A fitted model's guesses

1. amorphous Y57N29C8H6 at 2.550 g/cm³: ML-r2SCAN+rVV10 (remark: a learned potential made the glass) E 95 GPa
2. amorphous Sb21Ge21Se29Te29: ML-r2SCAN+rVV10 (remark: a learned potential made the glass) E 21.4 GPa
3. amorphous Sc67P33 oxide: ML-r2SCAN+rVV10 (remark: a learned potential made the glass) E 97 GPa
4. amorphous Al57Si26Mo13Hf4 oxynitride with 39% N: ML-r2SCAN+rVV10 (remark: a learned potential made the glass) E 166 GPa
5. a-Si–Ga–Mg–O (23.4 at.% Si, 6.9 at.% Ga, 6.2 at.% Mg and 63.4 at.% O): ML-r2SCAN+rVV10 (remark: a learned potential made the glass) E 75 GPa
6. amorphous Al71Sc29 oxide: ML-r2SCAN+rVV10 (remark: a learned potential made the glass) E 145 GPa
7. a-Si–Al–B–O (21.7 at.% Si, 12.8 at.% Al, 1.1 at.% B and 64.3 at.% O): ML-r2SCAN+rVV10 (remark: a learned potential made the glass) E 78 GPa
8. a-Al–Ti–Hf–O (18.2 at.% Al, 16.7 at.% Ti, 1.5 at.% Hf and 63.6 at.% O): ML-r2SCAN+rVV10 (remark: a learned potential made the glass) E 144 GPa
9. amorphous CoPC alloy (atomic ratio Co:P:C = 83:13:4): ML-r2SCAN (remark: a learned potential made the glass; the modulus is about 15% above a fully relaxed glass's) E 159 GPa
10. amorphous Ni93P7: ML-r2SCAN (remark: a learned potential made the glass; the modulus is about 15% above a fully relaxed glass's) E 125 GPa
11. amorphous Zn68Ca32 oxide: ML-r2SCAN+rVV10 (remark: a learned potential made the glass) E 79 GPa
12. a-Al–Si–O–N (22.2 at.% Al, 15.4 at.% Si, 58.6 at.% O and 3.7 at.% N): ML-r2SCAN+rVV10 (remark: a learned potential made the glass) E 118 GPa